These calculated values have been blurred a little, so none is exact

monoclinic ZrO2, nearest-neighbour configuration of H at an interstitial site and one C atom in place of a host O atom; approximate HSE06 (remark: C_O–H_i(+5) may not be converged; the host may rearrange around C_O(+4)); pair binding energy (C_O(+4) + H_i(+1) → C_O–H_i(+5)): 0.32 eV
α-Al2O3, complex of gallium on the aluminum site and yttrium substituting for aluminum; approximate HSE06; reaction energy gain for Ga_Al(0) + Y_Al(0) → Ga_Al–Y_Al(0): 0.2 eV
HfZrO4 in Pc, Y on Zr's site next to interstitial H, an ordered alloy; approximate HSE06; defect-pair binding energy for Y_Zr(0) + H_i(+1) → Y_Zr–H_i(+1): 0.56 eV
4H-SiC, nearest-neighbour pair of Be at a site normally held by Si and the O_C substitutional defect; approximate HSE06; binding energy evaluated at the conduction band's bottom: 1.89 eV
β-Ga2O3 in C2/m, N occupying one O site and Al substituting for Ga side by side; approximate HSE06; stabilization energy of the pair in Al_Ga(0) + N_O(+1) → Al_Ga–N_O(+1): -0.06 eV
monoclinic HfO2 in P21/c, interstitial lithium beside an yttrium atom occupying a hafnium site; approximate HSE06; binding energy for Y_Hf(0) + Li_i(+1) → Y_Hf–Li_i(+1): -0.26 eV